Estimates, from a fitted model

# ML-estimated bulk modulus [GPa]; ML-estimated formation enthalpy [eV/atom]; ML-estimated volume per atom [Å³ per atom]; ML-estimated melting temperature T_m [K]; ML-estimated total thermal conductivity [W/(m K)]
CeGeNa2S5 is 37.4 -1.45 23.6 1242 1.25
SbS2 is 29.3 -0.25 23.6 813 2.02
Ta0.19W0.81B is 345 -0.48 10.35 3088 37.1
As5O12Pr3 is 61 -2.39 15.45 1217 2.22
Fe1.5Mg0.5SiO4 is 139 -2.46 10.63 1599 2.82
Cl3LiNi is 25.5 -1.44 19.56 832 1.88
Gd3Mg4 is 39.8 -0.15 27.4 1105 9.5
O4TeTi is 70 -2.21 13.04 1236 1.41